Predictions of a model fitted to DFT for possibly hypothetical materials.

Calculations on Sr2B2O5 (P-1) with ML-DFT (r2SCAN) yield a universal anisotropy index of 2.74.